Machine-learning estimates, not calculations

With ML-predicted r2SCAN meta-GGA, we obtain for interstitial boron diffusion in α-quartz silicon dioxide (P3$_{2}$21, No. 154) (q=+1) a migration barrier of 1.66 eV.